Approximate values from a learned model for known or invented materials.

Formula, Space group, Theory, E_form [eV atom⁻¹]
Tm3Pt2Ga9, P4/mnc, ML-r2SCAN, -0.8
intermetallic HfCoNiCu, Pmmm, ML-r2SCAN, -0.3